## antifluorite K2Te(110) with a L12 HfIr3(100) overlayer
ML-r2SCAN+rVV10 with HSE06 band edges results
remark: this method failed a lab check
Schottky barrier Φn: 0.60 eV